Estimates, from a fitted model

For each compound: ML-estimated bandgap [electron volts]; ML-estimated highest phonon frequency [cm^-1]; ML-estimated static permittivity
Al2CBr2: 2.72, 847, 7.8
Ca2.91Sr0.09SbN: 1.26, 341, 23
Ge0.95Sn0.05S2: 3.34, 439, 8
La0.17Y0.83H3: 2.43, 1642, 19
Bi2HgRb4Cl12: 2.91, 291, 13
ScNaK2Cl6: 5.24, 327, 7.2
Mg3TeO6: 4.56, 776, 9
AgS2Sc: 2.07, 342, 18